To the reader: each result here is what a machine-learned model estimates the named functional would give, not a calculation or measurement. Some random noise has been added.

The ML-predicted HSE06 value of the binding energy (positive if they attract) (between neutral defects) for Pd on Ge's site next to interstitial Al in zinc-blende SiGe (F-43m, an ordered alloy) is 2.5 eV.
Entry for the nitrogen interstitial held at a vacant site bordered by one Al in substitutional positions in diamond cubic Si: ML-predicted HSE06 incremental binding energy (separate cluster and interstitial minus the combined complex, all neutral) = 4.1 eV.
With the ML-predicted r²SCAN functional, the dopant segregation energy (best interface site relative to the semiconductor interior, negative if the interface is preferred) for the Fe_i defect at the interface between a-Ga2O3 and Si(001) (remark: an idealized interface; a learned potential made the glass) works out to 0.1 eV.
Q: What is the ML-predicted r²SCAN interface segregation energy (lowest-energy interface site minus semiconductor bulk site) for substitutional magnesium at the boundary between Ge(110) and a film of ErSi (remark: an idealized interface)? A: -1.3 eV.
Estimated segregation energy (final minus initial energy as the dopant leaves the semiconductor interior for the best interface site) for an extra niobium atom between lattice sites at the buried interface of Cr (bcc)-covered SiGe(001) (remark: an idealized interface) (ML-predicted r²SCAN): about -2.11 eV.
Checked the ML-predicted r²SCAN impurity-modified work of separation for a film of TiAl(101) on polar orthorhombic hafnia-type ZrO2(210) with hydrogen at an areal density of 7.8 nm^-2 at the interface (remark: not checked against measurements) and got 1.0 J/m^2.
The short answer is that the ML-predicted HSE06 stepwise interstitial binding energy for an extra lithium atom between lattice sites held at a vacant site bordered by four Ga in substitutional positions in diamond-cubic Ge (Fd-3m) (remark: all defects neutral) is 1.08 eV.
